Task: estimate the ML-r2SCAN+rVV10 with HSE06 band edges result for SrPd₅(0001) deposited on AlF₃(011̄2) (remark: this method failed a lab check).
Answer: electron barrier 2.6 eV

Task: estimate the ML-r2SCAN result for a neutral missing Be atom (V_{Be}) in La₃BeN₃ (space group P4/mmm, tetragonal) (beryllium-rich environment).
Answer: formation energy 1.6 eV

Task: estimate the ML-r2SCAN+rVV10 result for Y₂O₃–MgO–SiO₂ glass (65.3 mol% Y₂O₃, 19.8 mol% MgO, 14.9 mol% SiO₂) (remark: a learned potential made the glass).
Answer: density 4.8 g/cm³

Task: estimate the ML-r2SCAN result for a dilute Si impurity in Hf (space group P6/mmm, hexagonal).
Answer: heat of solution from its element -0.6 eV